Estimated by a model fitted to DFT

estimated hybrid DFT (HSE06) gives W on the Mo site neighboring Sc on the Mo site in molybdenite (MoS2) in P63/mmc, No. 194 a binding energy of the complex for (Sc_Mo-W_Mo)[−2] from Sc_Mo[−2] + W_Mo[0] (energy cost of separating the pair) of -0.07 eV.
ML-estimated hybrid DFT (HSE06) gives interstitial Cu next to interstitial Na in alpha-quartz SiO2 in P3221 a binding energy of the complex for neutral pair from neutral constituents (energy cost of separating the pair) of 3.96 eV.
ML-predicted hybrid DFT (HSE06) predicts that Te on the N site neighboring Sn on the Ga site in wurtzite GaN has a binding energy of the complex for neutral pair from neutral constituents (energy cost of separating the pair) of -0.72 eV.
ML-estimated hybrid DFT (HSE06) predicts that Ti on the Si site neighboring Te on the C site in 4H-SiC has a binding energy of the complex for (Te_C-Ti_Si)[+1] from Te_C[+1] + Ti_Si[0] (energy cost of separating the pair) of 1.33 eV.
estimated hybrid DFT (HSE06) gives F at an interstitial site neighboring P on the O site in wurtzite ZnO in P63mc, No. 186 a binding energy of the complex for (P_O-F_i)[−2] from P_O[−1] + F_i[−1] (energy cost of separating the pair) of -0.29 eV.
ML-predicted hybrid DFT (HSE06) predicts that Ca on the Ga site neighboring As on the O site in monoclinic Ga2O3 has a binding energy of the complex for (As_O-Ca_Ga)[−2] from As_O[−1] + Ca_Ga[−1] (energy cost of separating the pair) of -0.72 eV.
ML-hybrid DFT (HSE06) gives Sn on the Ga site neighboring As on the O site in InGaZnO4 in P2/m, No. 10 (atomically ordered alloy) a binding energy of the complex for (As_O-Sn_Ga)[0] from As_O[−1] + Sn_Ga[+1] (energy cost of separating the pair) of 0.66 eV.
ML-estimated hybrid DFT (HSE06) gives Re on the Hf site neighboring In on the Zr site in HfZrO4 in Pc, No. 7 (atomically ordered alloy) a binding energy of the complex for neutral pair from neutral constituents (energy cost of separating the pair) of 3.3 eV.
surrogate hybrid DFT (HSE06) predicts that Cl at an interstitial site neighboring C on the O site in alpha-SnO in P4/nmm, No. 129 has a binding energy of the complex for EF at the CBM (energy cost of separating the pair) of 0.78 eV.
ML-hybrid DFT (HSE06) predicts that Ca on Hf's site next to Ca on Hf's site in monoclinic HfO2 in P21/c has a binding energy of the complex for (Ca_Hf-Ca_Hf)[−2] from Ca_Hf[−2] + Ca_Hf[0] (energy cost of separating the pair) of 0.86 eV.
surrogate hybrid DFT (HSE06) predicts that K on Si's site next to interstitial Fe in Si2N2O in Cmc21 has a binding energy of the complex for (K_Si-Fe_i)[0] from K_Si[−1] + Fe_i[+1] (energy cost of separating the pair) of 2.32 eV.
ML-estimated hybrid DFT (HSE06) predicts that Ba on the Sn site neighboring Al on the Sn site in cassiterite (SnO2) has a binding energy of the complex for (Al_Sn-Ba_Sn)[0] from Al_Sn[0] + Ba_Sn[0] (energy cost of separating the pair) of 1.48 eV.
surrogate hybrid DFT (HSE06) gives Ge on In's site next to Na on In's site in bixbyite In2O3 in Ia-3 a binding energy of the complex for neutral pair from neutral constituents (energy cost of separating the pair) of 2.61 eV.
ML-predicted hybrid DFT (HSE06) predicts that Ga on a lattice site neighboring Al on a lattice site in diamond cubic Si has a binding energy of the complex for (Al_Si-Ga_Si)[−1] from Al_Si[−1] + Ga_Si[−1] + h⁺ (energy cost of separating the pair) of 0.19 eV.
ML-hybrid DFT (HSE06) gives Hf on the La site neighboring B on the La site in hexagonal La2O3 a binding energy of the complex for (B_La-Hf_La)[−2] from B_La[−2] + Hf_La[0] (energy cost of separating the pair) of 0.71 eV.
surrogate hybrid DFT (HSE06) gives a vacancy on the N sublattice neighboring Se on the N site in h-BN in P63/mmc, No. 194 a binding energy of the complex for (Se_N-V_N)[+2] from Se_N[+1] + V_N[+1] (energy cost of separating the pair) of -0.47 eV.